ML estimates for real and hypothetical materials (not first-principles results)

[ML-PBEsol+U] Cu₄O₃ in I4₁/amd: ε_inf = 8
[ML-DFT (r2SCAN)] Rh₄Ag₃Sc₂Li₃O₁₂ in P4mm: high-frequency dielectric constant ε_∞ (r2SCAN) = 6.9
[ML-DFT (r2SCAN)] Ca₃SiTeSe₄ in I4/mcm: high-frequency dielectric constant ε_∞ (r2SCAN) = 6.3
[ML-DFT (r2SCAN)] LuRbSb₂O₇ in Ima2: ε_inf = 3.6